Rough figures, taken from calculations and perturbed at random.

Note on the Si0.875Sn0.125/Si0.125Ge0.875 heterojunction, coherently strained to (001)-oriented Si0.25Ge0.75: barrier height for electrons going from Si0.875Sn0.125 to Si0.125Ge0.875 with approximate HSE06 + SOC is about 0.6 eV.
For a system consisting of P63mc ZnO(0001)A on Fd-3m C(111), the approximate r²SCAN+rVV10 with HSE06 band edges barrier height for electrons going from C to ZnO is -2.33 eV.
As for S for Ge in the film (site 10, with 8 Ti and 1 Si as neighbours) at a contact of amorphous Ti0.62(Si,Ge)0.38 on Si0.5Ge0.5, sample 1, the electron injection barrier shift with approximate r²SCAN (VASP, relaxed) comes out at -0.09 eV.
In this work, the barrier height for holes going from RbSmSe2 to CuInTe2 for rhombohedral RbSmSe2(10-14) on top of chalcopyrite CuInTe2(110) (remark: 4f levels left out) at the approximate r²SCAN+rVV10 with HSE06 band edges level is -1.18 eV.
When substitutional Bi on Ge or Si sites at the Ge/Si(111) interface (1.95×10¹⁴ atoms/cm²) is treated with approximate r2SCAN meta-GGA, the energy with respect to the main interfacial site when replacing Si in the first atomic layer of silicon is about -0.04 eV.
System: vacancy-assisted diffusion of substitutional tin on aluminum sites in θ-Al2O3 (-2 charge state) (remark: The r2SCAN search in the smaller supercell gave a path whose top lies 0.3 eV above this path's highest saddle in that same cell); functional: approximate HSE06 hybrid DFT; migration energy barrier along the [0 1 0] direction: 2.39 eV.
The value we adopt for the approximate HSE06 hybrid DFT binding energy for neutral defects (positive if bound) of the nitrogen–sodium complex (N_O–Na_Zn) in ZnO (remark: a level of Na_Zn may be missing) is 0.98 eV.
As for a (10-13) grain boundary in Ru with C in hole 1 and S for its roomy atom, the ΔE_seg per defect with approximate r²SCAN (VASP, on a learned potential's structure, cutoff ev: 450, mesh ang: 32, semicore: True) comes out at about -1.38 eV.
Note on the Si0.6875Ge0.3125/Si heterojunction, coherently strained to (001)-oriented Si: barrier height for holes going from Si0.6875Ge0.3125 to Si with approximate HSE06 + SOC is 0.27 eV.
For Al substituting for Si in plane 2 (site 3, 4 Si neighbors) at the a-Ni0.50Si0.50/Si interface, sample 4, the approximate HSE06 + SOC electron injection barrier shift is about 0.26 eV.
Modelling the sulfur–silicon complex (S_O–Si_Ga) in β-Ga2O3 with approximate HSE06 hybrid DFT, one finds that the charge-state transition level (+3/+1) referenced to the VBM is about 0.8 eV.
Modelling vacancy-assisted diffusion of substitutional aluminum on silver sites in Ag with approximate r2SCAN meta-GGA, one finds that the diffusional activation energy is 1.27 eV.
Our approximate r2SCAN meta-GGA estimate of the 3D migration energy E_m (upper bound) for He migration by the interstitial mechanism in La2O3 (P-3m1, hexagonal, charge 0) (remark: The lowest form's or the saddle's largest moves, in the smaller cell and then in HSE06, add up to over 0.8 Å, so HSE06's value is less sure) is 1.8 eV.
